Estimates for ideal, clean interfaces

cubic Laves phase NdMg2(111)/tetragonal AlInAs2(100) [zincblende (110)] by ML-estimated r2SCAN+rVV10 (remark: this method failed a lab check: work of separation) → interface separation energy 1.9 J m⁻²
orthorhombic Cu3Ge(001)/cubic ThO2(110) by ML-estimated r2SCAN+rVV10 (remark: this method failed a lab check: work of separation) → interface separation energy 0.8 J m⁻²